Predictions of a model fitted to DFT for materials that may not exist:

[ML-r2SCAN meta-GGA] Np [I-43m, #217], isolated Ge impurity: solution enthalpy referenced to the pure solute element = -1.01 eV
[ML-r2SCAN meta-GGA] Sc6Mg2Al [P-3m1, #164], Sc_Mg–Mg_Sc double antisite, charge: 0: E_f (close antisite pair) = 0.45 eV
[ML-r²SCAN+rVV10] Co (0001) on top of tungsten carbide-type MoC (10−10) (remark: this method failed a lab check): W_sep = 4.81 J/m2
[ML-HSE06 hybrid DFT] Lu2Se2ICl [Pmm2]: predicted E_gap = 3.01 eV
[ML-r²SCAN+rVV10] Ba4As2O [Cmce, #64]: hole mass = 0.70 m0
[ML-r²SCAN+rVV10 with HSE06 band edges] Pt3Sn(111) on YF3(001) (β-YF3 structure): Schottky barrier to the conduction band = 4.96 eV
[ML-r2SCAN meta-GGA] RaSrSn [Pnma, #62]: hole mass = 0.72 m0
[ML-r2SCAN meta-GGA] Cd2HfZrP4 [I-4, #82]: elastic shear modulus = 19.8 GPa
[an ML model of the study of adsorption in HSE06+D4 (starting from r²SCAN's structures)] ordered BeTe0.25Se0.75 [P-43m, #215], (210)-oriented surface: OH adsorption energy (HSE06+D4) = -0.18 eV
[ML-r2SCAN meta-GGA] Sr4Sn5GeO16 [Cm, #8], (010)-oriented surface: surface energy per unit area = 1.24 J/m2
[ML-r²SCAN+rVV10] bilayer of PbBi (remark: this method failed a lab check): work of separation W_sep = 0.398 J/m2
[ML-r2SCAN meta-GGA] ordered Sc0.5Ga0.5N [Pm, #6]: direction-averaged phonon thermal conductivity of the isotopically pure crystal at room temperature from the Boltzmann transport equation with r2SCAN = 48 W m⁻¹ K⁻¹
[ML-r2SCAN meta-GGA] Sr5DyO6 [C2/m]: elastic shear modulus = 66 GPa
[ML-r2SCAN meta-GGA] Y3InRu2 [P4/mmm, #123]: ΔEf = -0.47 eV atom⁻¹
[ML-r2SCAN meta-GGA] Sc3ZrN3 [I-43m, #217], (111)-oriented surface: surface energy per unit area = 1.84 J/m2
[an ML model of a dielectric-dependent hybrid + spin-orbit coupling] interface of Ba0.5Sr0.5TiO3 with BaZr0.75Ti0.25O3, pseudomorphic on SrSnO3(001) (remark: this method failed a lab check): Ec(BaZr0.75Ti0.25O3) - Ec(Ba0.5Sr0.5TiO3) = 0.58 eV
[ML-r²SCAN+rVV10] SiS2 (110) on ZrGe (010) (remark: this method failed a lab check): W_sep = 0.49 J/m2
[ML-r²SCAN+rVV10 with HSE06 band edges] hexagonal NbN (10-10)/CaZrO3 (100) interface (remark: this method failed a lab check): Schottky barrier to the conduction band = 2.34 eV
[ML-r2SCAN meta-GGA] ZrB [Cmcm, #63], (010)-oriented surface: work function φ = 3.35 eV
[ML-r2SCAN meta-GGA] Ag [P63/mmc], dilute Al solute: solution enthalpy referenced to the pure solute element = -0.16 eV
[ML-r2SCAN meta-GGA] Mg2Cd3Ga3H3Se11 [Cm], temperature: 300: direction-averaged phonon thermal conductivity of the isotopically pure crystal at room temperature from the Boltzmann transport equation with r2SCAN = 1.91 W m⁻¹ K⁻¹
[ML-r2SCAN meta-GGA] Ti3Fe5B2 [P4/mbm]: predicted E_gap = 0.00 eV
[ML-r2SCAN meta-GGA] Hf2Al8FeNi3 [P4/mmm, #123]: bare plasma frequency ωpl = 3.54 eV
[ML-r2SCAN meta-GGA] CsPd2Sb2 [C2/m, #12]: elastic shear modulus = 13.0 GPa
[ML-r²SCAN on a learned potential's paths] Sc2Mn2Ga2C [C2/m, #12], scandium vacancy (V_Sc) diffusion, path: the easiest: Em = 1.94 eV
[an ML model of the study of a defect (r²SCAN, against HSE06's band edges)] AlGeVSe6 [P4_2nm, #102], F_i center (remark: further charges may be stable): defect formation energy for a midgap Fermi level, minimized over the allowed atomic chemical potentials = 1.52 eV
[ML-RPBE] Zr5Sn4 [P6_3/mcm, #193], (11-22)-oriented surface: C adsorption energy (RPBE) = 1.22 eV
[ML-HSE06 hybrid DFT] Cs2IrMnCl8 [P2_13, #198]: predicted E_gap = 1.35 eV
[ML-r²SCAN with HSE06 band edges] Ni2Sc2O7 [Fd-3m, #227], N_O center (remark: further charges may be stable): acceptor ionization energy (−/0) = 1.74 eV
[ML-HSE06 + spin-orbit coupling] interface of AlAs with In0.1875Ga0.8125As0.9375P0.0625, pseudomorphic on In0.8125Al0.1875P(001) (remark: this method failed a lab check): Ev(AlAs) - Ev(In0.1875Ga0.8125As0.9375P0.0625) = -0.51 eV
[ML-r²SCAN+rVV10] amorphous Ta-As-Sb (32 at.% As and 25 at.% Sb, balance Ta) (remark: a learned potential made the glass): mass density = 10.18 g/cc
[ML-r2SCAN meta-GGA] Zr6Mg2NSe3 [C2/m, #12]: ΔEf = -1.02 eV atom⁻¹